Estimated by a model fitted to DFT

According to ML-r2SCAN+rVV10, P4/nmm InBi(001) on R-3m CuGaO2(01-12) (remark: this method failed a lab check: work of separation) has a work of separation W_sep of 0.49 J/m^2.